Crystal, Space group, Theory, Reflectivity at 633 nm [%]
Cu6Hf2Ge, P-62m, ML-r²SCAN, 58.6
YbCr2, Fd-3m, ML-r²SCAN, 56.6
V5Mn4Rh, P4/mmm, ML-r²SCAN, 51.7
TiHo4, I4/m, ML-r²SCAN, 54.2
Ba3InCu4Ag3Ge6, C2/m, ML-r²SCAN, 52.4
Sc2Mg2PtAuRh2, P-4m2, ML-r²SCAN, 59.5
BaCu2Sn, Cmcm, ML-r²SCAN, 52.8
Ag2MnO2(PO4), C2/m, ML-r²SCAN+U, 13.6
RhIrAs6, C2/m, ML-r²SCAN, 46.8
Zr3Cu2Mg9, Immm, ML-r²SCAN, 57.8
La12As3Ir2Au, Fm-3m, ML-r²SCAN, 49.0
Mg2RuZn3, R-3m, ML-r²SCAN, 48.8
MnPd5Ge, P-3, ML-r²SCAN, 58.0
WTi3B2, P4mm, ML-r²SCAN, 51.8
Ba2Cu2Sn, C2/c, ML-r²SCAN, 54.3
TiGeAl6, P4/mmm, ML-r²SCAN, 70.9
CaYPd4, P6/mmm, ML-r²SCAN, 49.8
Zr3PtSr5, P-62m, ML-r²SCAN, 53.0
Y2Cu3ZnSi4, P-4m2, ML-r²SCAN, 51.7
Y2Ga9Sc, P4/mmm, ML-r²SCAN, 71.5
Sc4Pb4Se, C2/m, ML-r²SCAN+rVV10, 51.6
PuRh4Zn2Sn, R-3m, ML-r²SCAN, 53.9
ZrTaO4, I41md, ML-r²SCAN, 13.0
SrLa4Y3Se8, R-3m, ML-r²SCAN+rVV10, 44.9